Within ML-HSE06 + spin-orbit coupling, In0.25Ga0.75As0.1875Sb0.8125/In0.875Ga0.125As0.625P0.375 on InAs(001) (remark: this method failed a lab check) is found to have a CBO (In0.875Ga0.125As0.625P0.375 relative to In0.25Ga0.75As0.1875Sb0.8125) of -0.44 eV.

Within ML-HSE06 + spin-orbit coupling, the interface of AlP0.4375As0.5625 with AlSb0.5625P0.4375, pseudomorphic on InP(001) (remark: this method failed a lab check) is found to have a CBO (AlP0.4375Sb0.5625 relative to AlAs0.5625P0.4375) of 0.32 eV.

the interface of Ga0.6875In0.3125As with In0.5Ga0.5As0.0625P0.9375, pseudomorphic on InP(001) was studied in ML-HSE06 + spin-orbit coupling (remark: this method failed a lab check), where its CBO (In0.5Ga0.5As0.0625P0.9375 relative to In0.3125Ga0.6875As) equals 0.45 eV.

Within ML-HSE06 + spin-orbit coupling, MgTe/GaAs0.6875Sb0.3125 on InSb(110) (remark: this method failed a lab check) is found to have a CBO (GaAs0.6875Sb0.3125 relative to MgTe) of -1.58 eV.